Ba2Pd3Ga3 (Immm)
functional: ML-r²SCAN
shear modulus: 20 GPa

Sr2WO5 (No. 62), (001) slab, from the bulk band edges
functional: ML-r²SCAN
ionization energy: 4.3 eV

amorphous S40Si27Ge17Te16
functional: ML-r²SCAN+D3
remark: a learned potential made the glass
predicted gap without tail states: 1.8 eV

B6WO12 (No. 148), V_B migration, ion charge: 3, path: the easiest
functional: ML-HSE06 on a learned potential's paths
migration barrier: 1.7 eV

magnesium aluminate (100) covered by ScAlN2 (010) [wurtzite (10-10)]
functional: ML-r²SCAN+rVV10
remark: this method failed a lab check
work of separation: 2.8 J/m²

amorphous Co68B16Zr16
functional: ML-r²SCAN
remark: a learned potential made the glass
density: 8.0 g/cm³

Sr2InAlO5 (No. 139), fluorine substitutional on oxygen (F_O), growth conditions giving the lowest defect formation energy
functional: ML-r²SCAN with HSE06 band edges
remark: further charges may be stable
formation energy with Fermi level in mid gap: 0.0 eV

amorphous Mg0.5Si0.5O1.13N0.25
functional: ML-r²SCAN
remark: a learned potential made the glass
formation energy: -2.6 eV/atom

β-Al1.25In0.25Ga0.5O3/β-AlGa0.75In0.25O3 heterostructure, coherently strained to (001)-oriented β-Al0.5Ga1.5O3
functional: an ML model of a dielectric-dependent hybrid with spin–orbit coupling
remark: this method failed a lab check
electron barrier from the first layer into the second: -0.1 eV

Ta2VMo3C2 (R3), (01-12) surface
functional: ML-r²SCAN
surface energy: 3.0 J/m2

ordered K0.75Li0.25Si (No. 62)
functional: ML-r²SCAN
predicted band gap: 1.8 eV

BaBi2Al4O12 (No. 87)
functional: ML-r²SCAN
remark: without LO-TO splitting
highest zone-center phonon frequency: 751 cm-1

Li3Be2B3Te8 (No. 17)
functional: ML-DD-RSH-CAM with spin-orbit coupling
predicted band gap: 2.3 eV

barium zirconate/PbTi0.5Zr0.5O3 heterostructure, coherently strained to (001)-oriented PrScO3
functional: an ML model of a dielectric-dependent hybrid with spin–orbit coupling
remark: this method failed a lab check
hole barrier from the first layer into the second: -1.3 eV

FeAl3Ga2 (No. 60), (001) slab
functional: ML-r²SCAN
work function: 4.3 eV

SnHfInB3 (No. 166)
functional: ML-r²SCAN
bulk modulus: 93 GPa